ordered TiSn0.5Ge0.5S3 (Pnma), at 300 K by ML-r2SCAN+rVV10 => κ_L (isotopically pure) 1.66 W/(m·K)